Machine-learning estimates, not calculations

We ran ML-predicted HSE06 on a complex of a substitutional Sc impurity at the Hf site and a substitutional Ta impurity at the Hf site in monoclinic HfO2 (remark: shallow levels aren't counted) and found that its ε(+1/0) − Ev is 0.34 eV.